# Neural-network predictions (not first-principles results)

- Hf (P6_3/mmc), single titanium impurity atom: ML-r2SCAN meta-GGA solution energy relative to the elemental solute 0.21 eV
- Eu3B2O6 (R-3c), (0001) surface plane, from the bulk band edges: ML-HSE06 hybrid DFT IP 3.17 eV